NaY3F10 (Fm-3m), yttrium-site zirconium
functional: ML-r2SCAN with HSE06 band edges
remark: further charges may be stable
acceptor ionization energy (0/−): 8.36 eV